Estimates for ideal, clean interfaces

platinum(001)–zinc metatitanate (10−14) (ilmenite type) interface; ML-r²SCAN+rVV10 (remark: this method failed a lab check: a work of adhesion's change between two substrates); ideal work of separation 1.3 J m-2
LuPd(110)/zinc diphosphide (001) interface; ML-r²SCAN+rVV10 (remark: this method failed a lab check: work of separation); ideal work of separation 1.78 J m-2
lanthanum tristannide (110)/palladium silicide (10-10) interface; ML-r²SCAN+rVV10; ideal work of separation 2.4 J m-2
iron monoboride (001)/titanium(10-10) interface; ML-r²SCAN+rVV10; ideal work of separation 4.5 J m-2
NbIr3(110)/zinc selenide (110) interface; ML-r²SCAN+rVV10 (remark: this method failed a lab check: work of separation); ideal work of separation 2.42 J m-2
P-3m1 PtTe2(0001) on P63/mmc PtSb(10-10); ML-r²SCAN+rVV10; ideal work of separation 0.46 J m-2
ruthenium dioxide (100)/lead iodide (0001) interface; ML-r²SCAN+rVV10 (remark: this method failed a lab check: work of separation); ideal work of separation 0.26 J m-2
ruthenium ditelluride (100)/HgCdTe2(100) [zincblende (110)] interface; ML-r²SCAN+rVV10; ideal work of separation 0.57 J m-2
palladium(001)–dimolybdenum boride (101) (CuAl2 type) interface; ML-r²SCAN+rVV10 (remark: this method has passed no lab check, and failed one on pairs that react); ideal work of separation 4.82 J m-2
TmTl(111)/tetragonal hafnium oxide (100) interface; ML-r²SCAN+rVV10 (remark: this method failed a lab check: work of separation); ideal work of separation 1.74 J m-2
LuPd(100)/SmRh(111) interface; ML-r²SCAN+rVV10; ideal work of separation 3.38 J m-2
P63/mmc PdTe(10-11) on Pnma PtSi(100); ML-r²SCAN+rVV10; ideal work of separation 1.86 J m-2